Machine-learning estimates, not calculations

Bi$_{2}$O$_{2}$Se(101) covered by Zr(0001) by estimated r2SCAN+rVV10 (remark: this method failed a lab check: work of separation) → work of interfacial separation 4.5 J m-2
Mo$_{3}$Si(100) covered by TiSe(10$\bar{1}$0) by estimated r2SCAN+rVV10 → work of interfacial separation 2.5 J m-2
SrS(100) covered by NiO(100) by estimated r2SCAN+rVV10 → work of interfacial separation 0.7 J m-2
K$_{2}$S$_{3}$(010) covered by LaMg$_{3}$(100) by estimated r2SCAN+rVV10 (remark: this method failed a lab check: work of separation) → work of interfacial separation 2.8 J m-2
Cu$_{2}$ZnSiTe$_{4}$(110) covered by Y$_{2}$C$_{3}$(110) by estimated r2SCAN+rVV10 (remark: this method failed a lab check: work of separation) → work of interfacial separation 2 J m-2
Pd(111) covered by W$_{2}$B(101) by estimated r2SCAN+rVV10 → work of interfacial separation 4.9 J m-2
P6422 TaSi2(10-10) on F-43m ZnS(110) by estimated r2SCAN+rVV10 (remark: this method failed a lab check: work of separation) → work of interfacial separation 1.6 J m-2
Ta$_{2}$C(0001) covered by ZrMo$_{2}$(111) by estimated r2SCAN+rVV10 → work of interfacial separation 6.3 J m-2